Estimates, from a fitted model

For each compound: ML-estimated band gap E_g [eV]; ML-estimated formation enthalpy [eV/atom]; ML-estimated Debye temperature θ_D [K]; ML-estimated bulk modulus [GPa]; ML-estimated volume per atom [Å^3]
Tb$_{0.2}$Ho$_{0.8}$VO$_{4}$: 3.6, -3.2, 418, 134, 13.36
K2ZnSe8Ge3: 2.3, -0.71, 180, 20.7, 28.1
In0.9Bi0.1H9N3Cl3: 4.2, -0.63, 273, 19.0, 12.20
Rb2Cd(GeSe3)2: 2.2, -0.79, 159, 18.8, 30.3
Y$_{0.5}$NbFe$_{0.5}$O$_{4}$: 2.2, -2.9, 482, 161, 12.21
LiRb2S4Sb: 2.7, -1.0, 182, 18.4, 28.8
Sr$_{2}$Cr$_{4}$TeW$_{4}$O$_{21}$: 2.1, -2.4, 391, 98, 12.72
AuBr$_{0.15}$I$_{2.85}$: 1.0, -0.07, 106, 14.5, 37.2